Estimated by a model fitted to DFT

Q: What does ML-predicted HSE06 give for Ta on Zr's site next to Zn on Zr's site in monoclinic ZrO2 in P21/c (remark: shallow levels aren't counted)?
A: The ε(0/-1) referenced to the valence band edge is 1.03 eV.

Q: What does surrogate HSE06 give for the P_Hf substitutional defect paired with the Zr_Hf substitutional defect at nearest-neighbour distance in monoclinic HfO2 in P21/c (remark: shallow levels aren't counted)?
A: The -1/-3 thermodynamic level (from VBM) is 5.04 eV.

Task: estimate the ML-estimated HSE06 result for P on Al's site next to Si on Al's site in α-Al2O3 in R-3c.
Answer: association energy for P_Al(-4) + Si_Al(-1) → P_Al–Si_Al(-5) 1.18 eV

Q: What does estimated HSE06 give for B at a site normally held by Si and K substituting for Si side by side in α-quartz SiO2?
A: The binding energy for B_Si(+1) + K_Si(+1) → B_Si–K_Si(+2) is 2.09 eV.

Q: What does estimated HSE06 give for a nearest-neighbor pair of a Fe atom at an interstitial site and Cd on the In site in zinc-blende InP?
A: The binding energy of the pair in charge state +1 is 0.89 eV.

Q: What does ML-predicted r2SCAN give for N_S + V_S complex with charge 0 in zinc-blende ZnS?
A: The migration barrier is 2.44 eV.

Q: What does ML-predicted HSE06 give for Mo_int in the 0 charge state in Si2N2O in Cmc21 (orthorhombic)?
A: The activation energy for migration is 0.93 eV.

Task: estimate the estimated HSE06 result for an extra, interstitial carbon atom next to a potassium atom at an interstitial site in zinc-blende AlAs (remark: shallow levels aren't counted).
Answer: ε(+1/0) − E_V 1.07 eV

Task: estimate the ML-HSE06 result for the O vacancy next to C occupying one O site in rutile TiO2 (remark: shallow levels aren't counted).
Answer: energy of the +2/0 transition above the valence band top 2.56 eV

Q: What does surrogate HSE06 give for the Li_i defect adjacent to an interstitial Li atom in 4H-SiC in P63mc (remark: shallow levels aren't counted)?
A: The transition level below conduction band (+2/0) is 0.81 eV.

Q: What does estimated HSE06 give for a complex of a Sc vacancy and a Ni atom at an interstitial site in cubic Sc2O3?
A: The binding energy (positive if they attract) (v_Sc(-3) + Ni_i(+2) → v_Sc–Ni_i(-1)) is 3.53 eV.

Task: estimate the ML-estimated HSE06 result for the 1NN complex of substitutional Na on the Sn site with an interstitial Mn atom in α-SnO.
Answer: binding energy with the Fermi level at the valence band's top 1.23 eV

Task: estimate the ML-HSE06 result for the F_O-W_La pair in hexagonal La2O3 (remark: shallow levels aren't counted).
Answer: transition level above valence band (+1/0) 4.36 eV

Q: What does ML-predicted HSE06 give for the As_Hf-Y_Hf complex in Hf0.5Zr0.5O2 in hafnia's polar orthorhombic form, with Hf and Zr in alternate (001) planes?
A: The binding energy, neutral complex from neutral partners is 3.47 eV.

Task: estimate the ML-HSE06 result for mobile interstitial Mo with charge 0 in wurtzite ZnO.
Answer: diffusion barrier 1.27 eV

Q: What does estimated HSE06 give for the In_Ga-Co_i complex in wurtzite GaN?
A: The binding energy (positive if they attract) (Fermi level at the conduction band's bottom) is 0.05 eV.